Surrogate-model predictions

4H-carborundum (space group P63mc, #186), Ca-Cl pair (Ca_C–Cl_C)
functional: ML-estimated DFT-HSE06
remark: shallow levels aren't counted
transition level above valence band (+2/+1): 1.08 eV

sapphire (aluminium oxide), Ag-Zn pair (Ag_Al–Zn_Al)
functional: estimated DFT-HSE06
binding energy (positive if they attract) (Ag_Al(0) + Zn_Al(+1) → Ag_Al–Zn_Al(+1)): 0.52 eV

hafnium zirconate (HfZrO4) (space group Pc, #7), Na-W pair (Na_Zr–W_Hf), ordered alloy structure
functional: estimated DFT-HSE06
binding energy (positive if they attract) (Na_Zr(0) + W_Hf(+2) → Na_Zr–W_Hf(+2)): 0.41 eV

zircon-type hafnium orthosilicate, Al-Zr pair (Al_Si–Zr_Hf)
functional: ML-estimated DFT-HSE06
remark: shallow levels aren't counted
transition level above valence band (-1/-2): 6.56 eV

α-quartz silicon dioxide (space group P3221, #154), Na-N pair (Na_Si–N_i)
functional: estimated DFT-HSE06
binding energy (positive if they attract) (Fermi level at the valence band's top): 1.72 eV

monoclinic HfO2 (space group P21/c), N on O's site next to interstitial Cr
functional: ML-DFT-HSE06
binding energy (positive if they attract) (N_O(+4) + Cr_i(+4) → N_O–Cr_i(+8)): -2.52 eV

dicopper oxide (Cu2O) (space group Pn-3m, #224), Al-Na pair (Al_Cu–Na_i)
functional: surrogate DFT-HSE06
binding energy (positive if they attract) (Al_Cu(0) + Na_i(+1) → Al_Cu–Na_i(+1)): -0.01 eV

InGaZnO4 (space group P2/m), N on O's site next to interstitial Mn, an ordered alloy
functional: surrogate DFT-HSE06
remark: shallow levels aren't counted
transition level below conduction band (+7/+3): 2.81 eV

anatase titania, Be-Li pair (Be_i–Li_i)
functional: ML-DFT-HSE06
binding energy (positive if they attract) (between neutral defects): -0.11 eV

zinc-blende GaAs (space group F-43m), Si on As's site next to interstitial vanadium (V, which isn't a vacancy)
functional: ML-DFT-HSE06
binding energy (positive if they attract) (Fermi level at the valence band's top): 0.88 eV

β-gallia (space group C2/m, #12), N-O pair (N_O–O_i)
functional: ML-estimated DFT-HSE06
binding energy (positive if they attract) (N_O(-1) + O_i(0) → N_O–O_i(-1)): 0.58 eV

w-aluminium nitride, O-Fe pair (O_N–Fe_i)
functional: estimated DFT-HSE06
remark: shallow levels aren't counted
transition level above valence band (+3/+2): 0.39 eV